# Machine-learning estimates for materials that may not exist

crystal & space group & case & method & result \\
\hline
lanthanum scandium molybdenum oxide (La2Sc4MoO12) & F222 & temperature: 300 & ML-r²SCAN & average lattice thermal conductivity κ_L at 300 K without isotope scattering (Boltzmann transport equation, r2SCAN) 2.91 W/(m·K) \\
Ca3Mn6O9N4 & P3 & temp. 300 K & ML-r²SCAN & k_L (no isotope scattering) 2.76 W/(m·K) \\